# Properties predicted by machine learning for possibly hypothetical materials (not first-principles results)

ML-HSE06 predicts that O on S's site in W2SeS3 (Pm) (remark: further charges may be stable) has a (1-/0) thermodynamic transition level above the valence band edge of 1.64 eV.
ML-HSE06 predicts that Te substituting for Se in Be1 Cu2 Se4 Si1 (#121) (remark: further charges may be stable) has a (1-/0) thermodynamic transition level above the valence band edge of 1.64 eV.
ML-r2SCAN+rVV10 with HSE06 band edges gives Se on the Cl site in Cl1 Sb2 Se4 Tl1 (#12) (remark: further charges may be stable) a (1-/0) thermodynamic transition level above the valence band edge of 0.06 eV.
ML-r2SCAN with HSE06 band edges gives a missing O atom in CaAl2O4 (monocalcium aluminate) (#70) (remark: further charges may be stable) a (1-/0) thermodynamic transition level above the valence band edge of 6.35 eV.
ML-HSE06 gives W on Nb's site in LuNbO4 (C2/c) (remark: further charges may be stable) a (1-/0) thermodynamic transition level above the valence band edge of 4.63 eV.
ML-HSE06 gives K substituting for Ba in Ba1 C2 O6 Zn1 (#148) (remark: further charges may be stable) a (1-/0) thermodynamic transition level above the valence band edge of 0.42 eV.
ML-HSE06 predicts that Si substituting for vanadium in Hg1 O3 V1 (#1) (remark: further charges may be stable) has a (1-/0) thermodynamic transition level above the valence band edge of 0.84 eV.
ML-HSE06 predicts that Li on Ni's site in Ni2GeO4 (Pnma) (remark: further charges may be stable) has a (1-/0) thermodynamic transition level above the valence band edge of 0.65 eV.
ML-r2SCAN with HSE06 band edges predicts that As on Si's site in Mg2SnSiP4 (I-4) (remark: further charges may be stable) has a (1-/0) thermodynamic transition level above the valence band edge of 1.99 eV.
ML-HSE06 gives Li substituting for Cd in Cd1 Te2 Zn1 (#122) (remark: further charges may be stable) a (1-/0) thermodynamic transition level above the valence band edge of 0.04 eV.
ML-HSE06 predicts that C on As's site in As2S3 (P-1) (remark: further charges may be stable) has a (1-/0) thermodynamic transition level above the valence band edge of 0.93 eV.
ML-r2SCAN with HSE06 band edges predicts that N substituting for S in Ir2S3 (iridium(III) sulfide) (#60) (remark: further charges may be stable) has a (1-/0) thermodynamic transition level above the valence band edge of 0.28 eV.
ML-r2SCAN+rVV10 with HSE06 band edges gives O substituting for Te in P2 Pd2 Te6 (#14) (remark: further charges may be stable) a (1-/0) thermodynamic transition level above the valence band edge of 0.78 eV.
ML-HSE06 gives P on the Ga site in Al4 Ga1 P5 (#36) (remark: further charges may be stable) a (1-/0) thermodynamic transition level above the valence band edge of 2.25 eV.
ML-HSE06 gives a Sc interstitial in La1 Sc1 Se3 (#11) (remark: further charges may be stable) a (1-/0) thermodynamic transition level above the valence band edge of 1.51 eV.
ML-HSE06 predicts that N substituting for O in Ca1 O6 Ti2 Zn1 (#15) (remark: further charges may be stable) has a (1-/0) thermodynamic transition level above the valence band edge of 1.70 eV.